{"compound": "orthorhombic Al₂AuCa", "space_group": "Cmcm", "method": "ML-PBEsol", "bulk resistivity at room temperature [micro-ohm cm]": 13.9}
{"compound": "orthorhombic Sr₂SbPdPt", "space_group": "Pmmm", "method": "ML-PBEsol+SOC", "bulk resistivity at room temperature [micro-ohm cm]": 25.6}
{"compound": "rhombohedral NbHf₃O₂N₂", "space_group": "R3̄m", "method": "ML-r2SCAN", "bulk resistivity at room temperature [micro-ohm cm]": 58}
{"compound": "Nb8InMn4", "space_group": "C2/m", "method": "ML-r2SCAN", "bulk resistivity at room temperature [micro-ohm cm]": 88}
{"compound": "La4NSe2S", "space_group": "P2/m", "method": "ML-r2SCAN", "bulk resistivity at room temperature [micro-ohm cm]": 51}
{"compound": "tetragonal Ir₁₀Ag₂Al₃Ti₅", "space_group": "P4/mmm", "method": "ML-r2SCAN", "bulk resistivity at room temperature [micro-ohm cm]": 16.7}
{"compound": "hexagonal Au₃Fe₃Al₉ScBa₂", "space_group": "P6/mmm", "method": "ML-r2SCAN", "bulk resistivity at room temperature [micro-ohm cm]": 61}
{"compound": "trigonal Sc₃B₅Sb", "space_group": "P3̄m1", "method": "ML-r2SCAN", "bulk resistivity at room temperature [micro-ohm cm]": 17.7}